Machine-learning estimates, not calculations

When interstitial O beside an extra, interstitial Co atom in α-Al2O3 is calculated with surrogate HSE06, the charge-conserving binding energy for Co_i(+2) + O_i(+1) → Co_i–O_i(+3) is 0.08 eV. We ran estimated HSE06 on a vacant Hf site with a single In atom replacing Hf as its nearest neighbour in HfZrO4 (Pc) (an ordered alloy) (remark: shallow levels aren't counted) and found that its ε(-1/-2) − E_V is 1.85 eV. We ran ML-estimated HSE06 on the C_B-Ta_B complex in h-BN (remark: shallow levels aren't counted) and found that its transition level above valence band (0/-1) is 4.49 eV. When one Na atom in place of a host Al atom with a single Mo atom replacing Al as its nearest neighbour in wurtzite AlN (P63mc) is calculated with ML-estimated HSE06 (remark: shallow levels aren't counted), the transition level above valence band (0/-1) is 2.88 eV. When N on O's site next to P on O's site in ferroelectric orthorhombic HfO2 is calculated with surrogate HSE06 (remark: shallow levels aren't counted), the thermodynamic charge transition level (+2/0) from the valence band is 2.89 eV. We ran ML-estimated HSE06 on Sn on the In sublattice adjacent to substitutional S on the O site in bixbyite In2O3 (remark: shallow levels aren't counted) and found that its ε(+3/+1) − E_V is 1.12 eV. When a C_i interstitial next to interstitial O in beta-Ga2O3 (C2/m) is calculated with ML-predicted HSE06, the binding energy (positive if they attract) (between neutral defects) is 2.39 eV. When Br on O's site next to Nb on Si's site in α-quartz SiO2 (P3221) is calculated with ML-estimated HSE06, the energy lowering upon pairing, Br_O(-1) + Nb_Si(-1) → Br_O–Nb_Si(-2) is 0.49 eV.